Estimates, from a fitted model

ML-estimated linear thermal expansion coefficient [10⁻⁶ K⁻¹]:
PrZrGe (praseodymium zirconium germanide): 10
Mn0.4Pd0.6: 13
KTb(SO4)2: 18
Cs<sub>2</sub>NiS<sub>2</sub> (cesium nickel sulfide): 28
cubic VSnS (vanadium tin sulfide) (space group F-43m): 14
Fe0.74Mn0.26: 12
BaSmSi: 12
Rh<sub>2</sub>N<sub>0.658</sub>C<sub>0.2515</sub>Ge<sub>0.0105</sub>: 10
LiCr<sub>0.36</sub>Mn<sub>1.64</sub>O<sub>4</sub> (lithium chromium manganese oxide): 13
EuSbGe<sub>2</sub>O<sub>6</sub>: 8
In<sub>0.93</sub>Pb<sub>0.07</sub> intermetallic: 28
In<sub>2</sub>BaGeS<sub>6</sub>: 11
Nb<sub>6.63</sub>Co<sub>6.37</sub> intermetallic: 9
Mg<sub>2</sub>Os<sub>2</sub>O<sub>7</sub> (magnesium osmium oxide): 5.7
Eu<sub>2</sub>FeH<sub>6</sub> (europium iron hydride): 17
MgSeO4: 12
TaCl<sub>6</sub>F<sub>11</sub>: 35
Cd<sub>0.18</sub>Mn<sub>0.82</sub>O (cadmium manganese oxide): 11
ZrCo<sub>2</sub>In intermetallic: 11
Mg2AlPO6: 7.3
Sm<sub>0.95</sub>La<sub>1.05</sub>C<sub>2.566</sub> (samarium lanthanum carbide): 10
Cu<sub>2</sub>I<sub>2</sub>O<sub>7</sub>: 18
ReCl2O: 19
Nb<sub>2</sub>Ge<sub>0.89</sub>CAs<sub>0.11</sub>: 8